Machine-learning estimates, not calculations

compound & symmetry & case & method & result \\
\hline
HfZrO$_4$ & Pc & cadmium-on-zirconium substitution next to the fluorine interstitial, ordered mixed crystal & estimated HSE06 hybrid DFT & E$_{bind}$ for neutral defects (isolated defects minus complex) 0.99 eV \\
AlN & - & gallium-on-aluminum substitution next to a lanthanum-on-aluminum substitution & estimated HSE06 hybrid DFT & E$_{bind}$ for E$_F$ = E$_v$ + E$_g$/2 (isolated defects minus complex) 0.02 eV \\